Estimated by a model fitted to DFT

Fluorine diffusing interstitially in anatase titania (q = -1) was studied in estimated r2SCAN meta-GGA, where its migration barrier equals 0.49 eV.
Within ML-r2SCAN meta-GGA, vanadium migration by the interstitial mechanism in Ge (Fd-3m) (diamond-cubic, charge 0) is found to have a migration barrier of 0.85 eV.
Zn on Si's site next to interstitial O in 4H-SiC (P63mc) was studied in ML-HSE06 hybrid DFT (remark: shallow levels aren't counted), where its donor ionization energy (1+/0) equals 2.87 eV.
Within ML-HSE06 hybrid DFT, Hf on Ga's site next to Ti on Ga's site in wurtzite GaN (P63mc) is found to have an Eb ((Hf_Ga-Ti_Ga)^{1+} formed from Hf_Ga^{1+} + Ti_Ga^{0}, isolated defects minus complex) of 0.18 eV.